crystalline WTiC2 on amorphous HfO2 with 4.5 O/nm² between them
functional: ML-r2SCAN
remark: a learned potential made the glass; this method failed a lab check
gate electrode EWF: 4.00 eV

hafnium silicate with a crystalline Zr3HfN4 metal gate
functional: ML-r2SCAN
remark: a learned potential made the glass; this method failed a lab check
gate electrode EWF: 3.90 eV